| crystal | symmetry | method | remark | predicted electronic band gap [eV] |
|---|---|---|---|---|
| dipotassium trisulfide | #15 | ML-r2SCAN+rVV10 | - | 1.6 |
| C₁₈H₂₆N₄O₁₂Zn | #2 | ML-r2SCAN+rVV10 | - | 2.8 |
| ammonium chloride phase III | - | ML-rev-vdW-DF2 | - | 5.0 |
| Zr8N3 | C2/c | ML-r2SCAN | - | 0.0 |
| K₂Au₃Si₄O₈ | #191 | ML-r2SCAN | - | 0.0 |
| CrAs2O7 | P212121 | ML-r2SCAN | - | 0.8 |
| Cs₃K₂HgF₉ | #164 | ML-r2SCAN | - | 0.0 |
| Sr3Rh8Au | R-3m | ML-r2SCAN | - | 0.0 |
| Sr3SiO5 | P4/ncc | ML-PBEsol | - | 3.9 |
| Al₉ZnFeRu₃ | #186 | ML-revTPSS | - | 0.0 |
| NaSmTe₂ | #166 | ML-r2SCAN | 4f levels left out | 1.5 |
| divanadium nitride | #62 | ML-PBEsol | - | 0.0 |
| Ga4Hf3O12 | C2/m | ML-r2SCAN | - | 4.0 |
| C₁₀H₁₀F₆O | #2 | ML-r2SCAN+rVV10 | - | 4.1 |
| Ca₆BiP₂Se₃ | #12 | ML-r2SCAN+rVV10 | - | 0.0 |
| PdMo₆Se₈ | #148 | ML-r2SCAN | - | 0.0 |
| NiGe₂O₅ | #11 | ML-r2SCAN+U+rVV10 | - | 2.5 |
| YPt₂Si₂ | #139 | ML-r2SCAN+rVV10 | - | 0.0 |
| LiAuSb | #194 | ML-r2SCAN | - | 0.0 |
| Pd₂AuGa | #123 | ML-r2SCAN | - | 0.0 |
| RuGeSb₅Te | #12 | ML-r2SCAN | - | 0.0 |
| Rb₆BaCl₈ | #9 | ML-r2SCAN+rVV10 | - | 5.5 |
| K6Pu2SiB3O12 | P-3c1 | ML-r2SCAN | - | 0.0 |
| SrZrSb | #166 | ML-r2SCAN+rVV10 | - | 0.0 |